Hf3VSiB7 (P3m1); ML-r²SCAN; electron-phonon resistivity at 300 K: 14 micro-ohm cm
amorphous Co₀.₄₈P₀.₃₉B₀.₁₃; ML-r²SCAN (remark: a learned potential made the glass; the modulus is about 15% above a fully relaxed glass's); Young's modulus E: 161 GPa
InAlAs (In fraction 0.6875)/MgSe grown on In0.375Al0.625As(001); ML-HSE06 + SOC (remark: this method failed a lab check); conduction-band offset (second layer minus the first layer): 0.7 eV
LaZn2SbO6 (No. 146); ML-r²SCAN; static dielectric constant κ: 20
NaMg5CdInO8 (Pm); ML-r²SCAN; mh*: 1.7 m_e
a-SiAs (atomic ratio Si:As = 77:23); ML-r2SCAN with HSE06's shift (remark: a learned potential made the glass; this method failed a lab check); predicted Tauc optical gap: 1.4 eV
Ca2Hf5O12 (P-1), (10-1) surface, from the bulk band edges; ML-r²SCAN; valence band maximum below the vacuum level: 6.2 eV
CrSnF5 (001) surface (No. 15), from the bulk band edges; ML-r2SCAN+U; valence band maximum below the vacuum level: 6.4 eV
In0.75Al0.25As0.3125P0.125Sb0.5625/SiGe (Ge fraction 0.96875) grown on Zn0.3125Mg0.6875Te(110); ML-HSE06 + SOC (remark: this method failed a lab check); conduction-band offset (second layer minus the first layer): -0.8 eV
δ-NbN(100)/rhombohedral GeSb2Te4(0001) stack; ML-r2SCAN+rVV10 with HSE06 band edges (remark: this method failed a lab check); n-type barrier height: -0.3 eV
BiCuCa2SBr6 (No. 1); ML-r²SCAN; shear modulus of elasticity: 7 GPa
Bi2CdSe4 (No. 111); ML-r²SCAN; high-frequency dielectric constant ε∞ (r2SCAN): 11